Surrogate-model predictions

Crystal & Method & Remark & Work of separation [J/m²] \\
\hline
P63/mmc Re(0001) on P63/mmc Tm(0001) & ML-estimated r2SCAN+rVV10 & - & 3.95 \\
Ga(010) on BN(0001) (layered boron nitride structure) & ML-estimated r2SCAN+rVV10 & this method failed its lab check & 0.29 \\
TiO$_{2}$(001) (anatase type)/Al(111) interface & ML-estimated r2SCAN+rVV10 & this method failed a lab check: a work of adhesion's change between two substrates & 1.07 \\
InAs(100) deposited on ZnFe$_{2}$O$_{4}$(100) & ML-estimated r2SCAN+rVV10 & - & 2.1 \\
ScGe(010) deposited on WSi$_{2}$(110) & ML-estimated r2SCAN+rVV10 & - & 2.86 \\
P-3m1 Ge2As2Te5(0001) on P-3m1 La2O2S(0001) & ML-estimated r2SCAN+rVV10 & - & 0.4 \\
Sb$_{2}$Te(0001) deposited on AlSb(111)B & ML-estimated r2SCAN+rVV10 & this method failed a lab check: work of separation & 0.48 \\
TbTe(100) deposited on Pt(111) & ML-estimated r2SCAN+rVV10 & - & 2.92 \\
Fm-3m NiSi2(110) on Fm-3m KH(110) & ML-estimated r2SCAN+rVV10 & this method failed a lab check: work of separation & 1.28 \\
Nb$_{4}$O$_{5}$(100) deposited on YB$_{2}$(10$\bar{1}$1) & ML-estimated r2SCAN+rVV10 & - & 3.72 \\
R32 Ni3S2(10-11) on I4/mmm HfH2(101) & ML-estimated r2SCAN+rVV10 & - & 1.95 \\
Bi$_{2}$Te$_{3}$(0001) deposited on MgTe(10$\bar{1}$0) & ML-estimated r2SCAN+rVV10 & - & 0.34 \\